A fitted model's guesses for materials that may not exist (not simulated directly)

Sb(0001) on top of Sr-ended SrZrO₃(010) / ML-r2SCAN+rVV10 with HSE06 band edges / n-type Schottky barrier: 3.30 eV
Nb2VSe8S (space group P21/m), (100) surface / ML-RPBE / *CO adsorption energy ΔE from RPBE: -0.06 eV
HfO₂–In₂O₃–Ga₂O₃ glass (60.1 mol% HfO₂, 23.8 mol% In₂O₃, 16.1 mol% Ga₂O₃) / ML-r2SCAN+rVV10 (remark: a learned potential made the glass) / mass density ρm: 7.68 g/cm³
Ca₃TeSe₂ (space group Immm), (001) surface plane, from the bulk band edges / ML-r²SCAN / VBM depth below vacuum: 4.70 eV
Hg₀.₂₅Zn₀.₇₅S₀.₁₂₅Se₀.₈₇₅/Hg₀.₄₃₇₅Cd₀.₅₆₂₅S₀.₆₈₇₅Te₀.₃₁₂₅ on In₀.₃₇₅Al₀.₆₂₅As(001) / ML-HSE06+SOC (remark: this method failed a lab check) / conduction band offset Ec(Hg₀.₄₃₇₅Cd₀.₅₆₂₅S₀.₆₈₇₅Te₀.₃₁₂₅) − Ec(Hg₀.₂₅Zn₀.₇₅S₀.₁₂₅Se₀.₈₇₅): -0.54 eV
Ge(111) with a SrGeTeO₆(112̄0) overlayer / ML-r2SCAN+rVV10 with HSE06 band edges / valence band offset Ev(SrGeTeO₆) − Ev(Ge): -3.70 eV
1L ZrS₃ supported on PdTe₂ / ML-r2SCAN+rVV10 / unrelaxed W_sep: 0.29 J/m2
amorphous Fe72P28 / ML-r²SCAN (remark: a learned potential made the glass; the modulus is about 15% above a fully relaxed glass's) / Young's modulus of elasticity: 153 GPa
cobalt tin germanide (Co₃SnGe₂) (space group P6/mmm) / ML-PBEsol+SOC / electron-phonon resistivity at 300 K: 10.1 μΩ-cm
barium cobalt oxide (Ba₃Co₂O₆) (space group C2/m) / ML-r2SCAN+U / compression modulus: 82 GPa
titanium cobalt arsenide (TiCoAs) (space group F4̄3m), C_As / ML-r2SCAN with HSE06 band edges (remark: further charges may be stable) / (0/-) level relative to the valence band maximum: 0.45 eV
amorphous Ge31Se59La10 / ML-r2SCAN+rVV10 (remark: a learned potential made the glass) / energy of formation: -0.45 eV atom⁻¹
zinc oxide (ZnO₂) (space group C2/m) / ML-r2SCAN, quasi-harmonic to first order / mean linear thermal expansion coefficient at room temperature from r2SCAN: 9.5 ppm/K
ordered Ba₀.₅Sr₀.₅YAlS₄ (space group P4mm), V_Al / ML-r2SCAN with HSE06 band edges (remark: further charges may be stable) / (0/-) level relative to the valence band maximum: 0.91 eV
ordered MgTe₀.₈S₀.₂ (space group Cmc2₁), temperature: 300 / ML-r²SCAN / isotope-pure κph at room temperature, averaged over directions (BTE, r2SCAN): 6.6 W/m-K
BaZrAl₄InF₁₇ (space group P2/m) / ML-r²SCAN / electron band mass: 12.0 m₀
stack of two Cd(OH)₂ monolayers / ML-r2SCAN+rVV10 (remark: this method failed a lab check) / separation energy per unit area: 0.549 J/m2
Ca₂BN₂I (space group R3̄m) / ML-r2SCAN+rVV10 / electron band mass: 0.47 m₀
thallium silver sulfide (TlAg₄S₃) (space group P4/mmm) / ML-r²SCAN / E_f: -0.13 eV atom⁻¹
yttrium gold sulfide (YAu₃S₃) (space group Pbcm), (011) surface plane, from the bulk band edges / ML-r2SCAN+rVV10 / VBM depth below vacuum: 5.81 eV
Na-Hg compound NaHg (space group P4/mmm), (102) surface plane / ML-r²SCAN / surface energy γ: 0.36 J/m2
cesium platinum thallium boride (CsPt₆TlB₂) (space group P6/mmm), (0001) surface plane / ML-r2SCAN+rVV10 / work function Φ: 2.76 eV
W-Ni compound WNi₂ (space group Cmme), (100) surface plane / ML-r²SCAN / work function Φ: 5.04 eV
GaTiTe₃Cl (space group P3̄m1) / ML-r²SCAN / estimated VBM–CBM gap: 0.00 eV
BiIrO3 (space group R-3) / ML-HSE06 / optical permittivity ε_opt: 7.12
CsMg6(BF4)F12 (space group C2/m) / ML-r²SCAN / estimated VBM–CBM gap: 7.37 eV
chromium hafnium telluride (Cr₂HfTe₄) (space group P2₁/m), (100) surface plane / ML-r2SCAN+rVV10 / surface energy γ: 0.41 J/m2
amorphous Al₀.₉Si₀.₁N₁.₀₃ in contact with GaN / ML-r2SCAN with hybrid band edges (remark: a learned potential made the glass; this method failed a lab check) / conduction band offset (CBO, Al₀.₉Si₀.₁N₁.₀₃ relative to GaN): 1.13 eV
La₃NSe₃ (space group Pnma), (100) surface plane / ML-r2SCAN+rVV10 / VBM depth below vacuum: 5.00 eV
barium cobalt chloride (BaCoCl₄) (space group I4₁/amd) / ML-r2SCAN+U+rVV10 / electron band mass: 27.0 m₀
tantalum tungsten oxide (Ta₃W₃O) (space group Fd3̄m), (331) surface plane / ML-r2SCAN+rVV10 / surface energy γ: 3.17 J/m2
Cu₂SnS₃(010) with a Mn₂Au(001) overlayer / ML-r2SCAN+rVV10 with HSE06 band edges (remark: this method failed a lab check) / n-type Schottky barrier: -0.06 eV